Estimates for ideal, clean interfaces

{"formula": "F-43m GaN(110) on Pmmm KAuO2(011)", "xc": "ML-r2SCAN+rVV10", "work of separation [J/m²]": 1}
{"formula": "orthorhombic Pd7Se4(100) deposited on α-Pt2Si(112)", "xc": "ML-r2SCAN+rVV10", "work of separation [J/m²]": 2.4}
{"formula": "I4/mmm TaNi2(110) on Cmcm La3TaO7(110)", "xc": "ML-r2SCAN+rVV10", "remark": "this method failed a lab check: work of separation", "work of separation [J/m²]": 1.4}
{"formula": "bcc V(110) deposited on rhombohedral Ba2BiSbO6(10-14)", "xc": "ML-r2SCAN+rVV10", "remark": "this method failed a lab check: work of separation", "work of separation [J/m²]": 4.1}
{"formula": "tetragonal Co2B(101) deposited on orthorhombic Ni3B(010)", "xc": "ML-r2SCAN+rVV10", "work of separation [J/m²]": 4.9}
{"formula": "cubic ZrO2(110) deposited on rock-salt KI(110)", "xc": "ML-r2SCAN+rVV10", "work of separation [J/m²]": 0.5}
{"formula": "orthorhombic V6Si5(011) deposited on cubic Cu3VS4(110)", "xc": "ML-r2SCAN+rVV10", "remark": "this method failed a lab check: work of separation", "work of separation [J/m²]": 1.8}
{"formula": "cubic RuAl(111) deposited on TiO2(101) (I4_1/amd)", "xc": "ML-r2SCAN+rVV10", "remark": "this method failed a lab check: work of separation", "work of separation [J/m²]": 1.6}
{"formula": "MAX-phase Ti2AlN(0001) deposited on anti-ThCr2Si2-type Gd2BiO2(001)", "xc": "ML-r2SCAN+rVV10", "work of separation [J/m²]": 3.3}
{"formula": "pyrite-type CuS2(110) deposited on hexagonal WC(10-10)", "xc": "ML-r2SCAN+rVV10", "work of separation [J/m²]": 1.8}
{"formula": "fcc Pb(100) deposited on cubic IrP3(100)", "xc": "ML-r2SCAN+rVV10", "remark": "this method failed a lab check: work of separation", "work of separation [J/m²]": 1}
{"formula": "cubic HfN(100) deposited on cubic CaSe(100)", "xc": "ML-r2SCAN+rVV10", "remark": "this method failed a lab check: work of separation", "work of separation [J/m²]": 0.7}
{"formula": "tetragonal Fe2B(211) deposited on orthorhombic Fe3Al2Si4(021)", "xc": "ML-r2SCAN+rVV10", "work of separation [J/m²]": 3.9}
{"formula": "L12 HfIr3(110) deposited on cubic ZnSe(100)", "xc": "ML-r2SCAN+rVV10", "remark": "this method failed a lab check: work of separation", "work of separation [J/m²]": 2.2}
{"formula": "rhombohedral Ga2O3(0001) deposited on rhombohedral Bi2Se3(0001)", "xc": "ML-r2SCAN+rVV10", "work of separation [J/m²]": 0.4}
{"formula": "ZnF2(110) (rutile type)/La(111) interface", "xc": "ML-r2SCAN+rVV10", "remark": "this method failed a lab check: a work of adhesion's change between two substrates", "work of separation [J/m²]": 2.1}
{"formula": "orthorhombic TcP3(100) deposited on tetragonal RbAlF4(100)", "xc": "ML-r2SCAN+rVV10", "work of separation [J/m²]": 0.4}
{"formula": "hexagonal YCu5(10-10) deposited on rutile IrO2(110)", "xc": "ML-r2SCAN+rVV10", "work of separation [J/m²]": 4.4}
{"formula": "cubic SrTl(110) deposited on orthorhombic Sb2Se3(100)", "xc": "ML-r2SCAN+rVV10", "remark": "this method failed a lab check: work of separation", "work of separation [J/m²]": 1.1}
{"formula": "monoclinic Lu2WO6(001) deposited on orthorhombic Ca3SiO(001)", "xc": "ML-r2SCAN+rVV10", "work of separation [J/m²]": 1.7}
{"formula": "orthorhombic TiSi(210) deposited on tetragonal KAlF4(001)", "xc": "ML-r2SCAN+rVV10", "remark": "this method failed a lab check: work of separation", "work of separation [J/m²]": 0.2}
{"formula": "orthorhombic Ag3Sn(001) deposited on orthorhombic Pd3B(110)", "xc": "ML-r2SCAN+rVV10", "work of separation [J/m²]": 2.6}
{"formula": "Sr-terminated SrHfO3(101) (orthorhombic perovskite type)/Cd(0001) interface", "xc": "ML-r2SCAN+rVV10", "remark": "this method failed a lab check: a work of adhesion's change between two substrates", "work of separation [J/m²]": 0.7}
{"formula": "cubic Ca3BiN(100) deposited on cubic KCl(100)", "xc": "ML-r2SCAN+rVV10", "work of separation [J/m²]": 0.4}